Neural-network predictions for known or invented materials (not first-principles results)

compound	theory	electron barrier height [eV]
Ta2O5(111) (B-type pentoxide structure)–Rh(001) interface	ML-r2SCAN+rVV10 with HSE06 band edges	1.47
BaF2(111) (fluorite structure)–Ag(111) interface	ML-r2SCAN+rVV10 with HSE06 band edges	3.62
MgO(001) (rock salt structure)–Cd(0001) interface	ML-r2SCAN+rVV10 with HSE06 band edges	3.58
CaO(001) (rock salt structure)–Cu(111) interface	ML-r2SCAN+rVV10 with HSE06 band edges	2.85
C(111) (diamond structure)–Hf(0001) interface	ML-r2SCAN+rVV10 with HSE06 band edges	4.00
YTaO4(010) (M′-fergusonite structure)–Au(111) interface	ML-r2SCAN+rVV10 with HSE06 band edges	1.93
ZnAl2O4(001) (spinel structure)–CuZn(110) interface	ML-r2SCAN+rVV10 with HSE06 band edges	2.65
ZrO2-terminated BaZrO3(001) (cubic perovskite structure)–Al3Sc(111) interface	ML-r2SCAN+rVV10 with HSE06 band edges	1.02
BaSO4(100) (baryte structure)–Mo(110) interface	ML-r2SCAN+rVV10 with HSE06 band edges	2.90
Pd(111) on Na2O(110) (antifluorite structure)	ML-r2SCAN+rVV10 with HSE06 band edges	1.42
Ta(110) on La-ended La2SiO5(010) (X1 oxyorthosilicate structure)	ML-r2SCAN+rVV10 with HSE06 band edges	1.79
Al-terminated LiAlO2(101) (γ-LiAlO2 structure)–Ca(001) interface	ML-r2SCAN+rVV10 with HSE06 band edges	1.79
SiC(10−10) (4H structure)–Mo(110) interface	ML-r2SCAN+rVV10 with HSE06 band edges	1.56
W(110) on La2O3(0001) (A-type sesquioxide structure)	ML-r2SCAN+rVV10 with HSE06 band edges	1.45
ScPO4(100) (zircon structure)–V(110) interface	ML-r2SCAN+rVV10 with HSE06 band edges	1.91
Co(0001) on CaMoO4(112) (scheelite structure)	ML-r2SCAN+rVV10 with HSE06 band edges	0.75